Estimates, from a fitted model

# ML-estimated band gap [electron volts]; ML-estimated enthalpy of formation [eV atom⁻¹]; ML-estimated elastic modulus [GPa]; ML-estimated highest phonon frequency ω_max [THz]
magnesium gold chloride MgAu3Cl11 2.2, -0.68, 18.3, 13
SrV9.95Te0.05O15 0.30, -2.6, 206, 21
Hf2Cu15Se10I2Cl 1.5, -0.49, 51, 8.0
S0.2Si1.03Se0.8 (space group Fm-3m, no. 225) 1.5, -0.35, 50, 14
Bi3InTeO9 2.8, -1.4, 118, 22
RbTbTe3Cd 1.8, -1.2, 31.8, 5.0
EuS1.96Se0.04 1.6, -1.8, 77, 11
cesium indium copper bromide Cs2InCuBr6 1.9, -1.4, 22.9, 5.9
silver aluminum gallium telluride AgAl0.99Ga0.01Te2 (space group I-42d, no. 122) 2.2, -0.44, 46.4, 9.5
strontium tin silver selenide SrSnAg2Se4 1.2, -0.78, 36.9, 7.1
magnesium aluminum carbide Mg0.44Al1.56C3 2.5, 0.03, 198, 39
RbSrPO4 7.4, -3.0, 76, 32
MgGeAs2 1.5, -0.34, 71, 9.4
Se18H14N2O2S2 2.1, -0.14, 18.0, 63
Ca6Yb2Ir2PdO15 0.9, -2.5, 133, 21
ZnCl2O8 7.5, -0.38, 41.5, 36
zinc chromium tin selenide ZnCr2Sn3Se7 0.67, -0.56, 57, 7.7
rubidium niobium sulfide Rb3NbS4 3.2, -1.4, 19.5, 13
CsMgSbSe3 1.8, -1.0, 27.1, 8.8
strontium cadmium oxide Sr2CdO3 3.4, -2.5, 137, 14
Ag3Se4As 0.9, -0.11, 31.6, 8.0
NaLuAs2S6 2.2, -0.9, 41.3, 13
zinc bismuth indium selenide Zn2BiInSe5 1.6, -0.61, 49.1, 7.1
LiInTe2O6 4.1, -1.5, 66, 23
Pb0.66Ge0.34Se 0.41, -0.43, 52, 3.6
sodium cerium lutetium sulfide NaCe0.91Lu0.09S3 2.1, -1.7, 49.9, 12
zinc cadmium antimonide Zn2.94Cd0.06Sb2 0.54, -0.12, 52, 5.8
tungsten molybdenum oxide W0.05Mo0.95O3 2.8, -1.9, 94, 31
europium tin mercury selenide EuSnHgSe4 1.8, -0.9, 40.2, 6.9
zinc iron selenide Zn0.03Fe0.97Se 0.9, -0.37, 48.3, 8.3
rubidium platinum bromide Rb2PtBr6 1.8, -1.2, 17.8, 7.1
Mo0.81W0.19Te2 0.73, -0.28, 66, 8.6